Compound & Symmetry & Case & Method & Remark & Result \\
\hline
Hf2Be3CoPdAu6 & P-4m2 & - & ML-r2SCAN & - & resistivity times mean free path 15 ×10⁻¹⁶ Ω m² \\
Zr2Ag4Zn3Al & P-4m2 & - & ML-r2SCAN & - & density 7.9 g/cm³ \\
La4CoSr & C2/c & - & ML-r2SCAN & - & magnon bandwidth 235 meV \\
C6H7NO2F & Pc & H monovacancy (V_H) & ML-r2SCAN+rVV10 with HSE06 band edges & further charges may be stable & transition level below conduction band (0/-1) 1.5 eV \\
C2Al6O11 & P1 & - & ML-r2SCAN+U & - & Young's modulus 301 GPa \\
K3RbZr2U2O12 & Fdd2 & - & ML-r2SCAN shifted to the HSE06 gap & - & Abbe number 27 \\
ScO2 & C2/m & (31-3) surface, from the bulk band edges & ML-r2SCAN & - & electron affinity 2.1 eV \\
rhombohedral PtCoO2(01-12)/cubic AlAs(100) interface & - & - & ML-r2SCAN+rVV10 & - & shortest distance across 1.8 Å \\